Estimates for ideal, clean interfaces

surrogate r2SCAN+rVV10 gives ZrO2-ended BaZrO3(001) covered by Li(110) (remark: this method failed a lab check: a work of adhesion's change between two substrates) a work of separation of 1.06 J m-2.
surrogate r2SCAN+rVV10 gives P6222 NbGe2(10-10) on Fm-3m Au(111) a work of separation of 2.39 J m-2.
surrogate r2SCAN+rVV10 gives TaAs(103) (I4_1md) deposited on HfS3(001) (P2_1/m) (remark: this method failed a lab check: work of separation) a work of separation of 0.58 J m-2.
surrogate r2SCAN+rVV10 predicts that B-ended ScB2(0001) covered by Ir(001) (remark: this method has passed no lab check, and failed one on pairs that react) has a work of separation of 5.89 J m-2.
surrogate r2SCAN+rVV10 gives LiTl(100) (Pm-3m) deposited on TiB2(10-12) (P6/mmm) a work of separation of 2.21 J m-2.
surrogate r2SCAN+rVV10 gives P63/mmc Ru(10-10) on Fm-3m Rb2PtCl6(111) (remark: this method failed a lab check: work of separation) a work of separation of 1.07 J m-2.
surrogate r2SCAN+rVV10 predicts that Pnma Sb2Se3(100) on P63mc PbI2(0001) has a work of separation of 0.16 J m-2.
surrogate r2SCAN+rVV10 predicts that K2S3(100) (Cmc2_1) deposited on Ca2Si(011) (Pnma) has a work of separation of 1.62 J m-2.
surrogate r2SCAN+rVV10 gives HfIr3(110) (Pm-3m) deposited on ZrSi(111) (Cmcm) a work of separation of 4.55 J m-2.
surrogate r2SCAN+rVV10 predicts that Pm-3m LaPd3(111) on C2/m Ga4GeO8(20-1) (remark: this method failed a lab check: work of separation) has a work of separation of 1 J m-2.
surrogate r2SCAN+rVV10 predicts that TiS3(10-1) (P2_1/m) deposited on CaF2(111) (Fm-3m) has a work of separation of 0.33 J m-2.
surrogate r2SCAN+rVV10 predicts that RbNdO2(0001) (R-3m) deposited on Ag3PS4(010) (Pmn2_1) has a work of separation of 0.5 J m-2.